Approximate values from a learned model

W(110) bonded to BaO-terminated BaZrO₃(001) / ML-r2SCAN+rVV10 with HSE06 band edges / Schottky barrier height for electrons: 0.88 eV
amorphous Y0.8Si0.2O1.6 on Ge / ML-r2SCAN with hybrid band edges (remark: a learned potential made the glass; this method failed a lab check) / CBM of the insulator relative to the semiconductor: 2.91 eV
Ni6Ge3Te (P21/m) / ML-r2SCAN / compression modulus: 122 GPa
AlCl3 (Pca21) / ML-r2SCAN / shear modulus μ: 5.0 GPa
monolayer BiOI on HfN(100) / ML-r2SCAN+rVV10 with HSE06 band edges (remark: this method failed a lab check) / Schottky barrier height for electrons: -0.86 eV
amorphous Te20Y14Se66 / ML-r2SCAN+rVV10 (remark: a learned potential made the glass) / mass density ρ_m: 4.93 g/cm³
Ta₂Cd₅S₂O₁₆ (#186), missing Cd atom / ML-HSE06 (remark: further charges may be stable) / (1-/0) charge transition level above the VBM: 0.88 eV
4H-SiC(0001̄)–Mg₂La interface / ML-r2SCAN with HSE06 band edges (remark: this method failed a lab check) / Schottky barrier height for electrons: 1.72 eV
Rh2PdAl8 (P-1) / ML-r2SCAN / room-temperature resistivity: 19.2 micro-ohm cm
NiRhTe₄ (#12) / ML-r2SCAN+rVV10 / compression modulus: 57 GPa
amorphous Pr2Zr2O7 on GaN / ML-r2SCAN with hybrid band edges (remark: a learned potential made the glass; this method failed a lab check; 4f levels left out) / CBM of the insulator relative to the semiconductor: 1.57 eV
interface of InAsP (25% P) with In₀.₄₃₇₅Al₀.₅Ga₀.₀₆₂₅As, strained to GaAs₀.₅Sb₀.₅ (001) / ML-HSE06 with spin–orbit coupling (remark: this method failed a lab check) / CBM of the second layer relative to the first layer: 0.57 eV
SrPb(CO₃)₂ (#166), 300 K / ML-r2SCAN / lattice contribution to thermal conductivity in the isotopically pure limit: 1.11 W m-1 K-1
Cs3MgZn2F9 (P-3m1) / ML-r2SCAN / estimated VBM–CBM gap: 5.76 eV
interface of KTaO₃ with NaSbO₃, strained to LSAT (001) / an ML model of a dielectric-dependent hybrid with spin–orbit coupling (remark: this method failed a lab check) / CBM of the second layer relative to the first layer: -0.90 eV
CsLiGe₂O₅ (#4) / ML-r2SCAN / formation energy from the elements: -1.97 eV/atom
Yb2Mg2NiAu (P4mm) / ML-r2SCAN / shear modulus μ: 25.7 GPa
a-Si₁₇.₇Ta₁₃.₄O₆₈.₉ / an ML model of a learned potential / ρ_mass: 4.20 g/cm³
Y (#194), hafnium dissolved at low concentration / ML-r2SCAN / ΔH_sol (elemental solute reference): 0.67 eV
Hf3PtC (Cmcm), Pt migration by the vacancy mechanism, path: the easiest / ML-r2SCAN on a learned potential's paths / migration energy: 2.37 eV
a-LuSbS (atomic ratio Lu:Sb:S = 38:28:34) / ML-r2SCAN+rVV10 (remark: a learned potential made the glass) / ΔE_f: -1.30 eV/atom
ScHf₅N₃ (#12), neutral missing N atom, N-rich / ML-r2SCAN / defect formation energy: 4.27 eV
Pt₃Ga₂ (#194), (0001) face / ML-r2SCAN / surface formation energy: 1.24 J m⁻²
Si(001)–NbPtSi interface, with Zn segregated at the interface / ML-r2SCAN with HSE06 band edges (remark: this method failed a lab check) / Schottky barrier height for electrons: 0.61 eV